tetragonal Cd₂SnGeP₄ (I4̄, no. 82) / ML-r²SCAN / predicted bandgap energy 1.01 eV
monoclinic RbBaVSe₄ (P2₁/m, no. 11) / ML-TASK / predicted bandgap energy 1.66 eV
Li2CdGeSe4 (I-4) / ML-r²SCAN+rVV10 / predicted bandgap energy 2.19 eV
InRh2Al9 (P6/mmm) / ML-r²SCAN / predicted bandgap energy 0.00 eV